Surrogate-model predictions

The C-N pair (C_Si–N_Si) in zinc-blende Si₀.₅Ge₀.₅ (an ordered alloy) was studied in ML-hybrid DFT (HSE06) (remark: shallow levels aren't counted), where its (+/0) defect level above the top of the valence band equals 0.27 eV. Within estimated hybrid DFT (HSE06), the Ca-Si pair (Ca_Zr–Si_O) in ordered Hf₀.₅Zr₀.₅O₂ (space group Pc) (an ordered alloy) is found to have a pair binding energy ((Ca_Zr-Si_O) (q = -2) formed from Ca_Zr (q = -2) + Si_O (q = 0), > 0 is attractive) of 0.35 eV.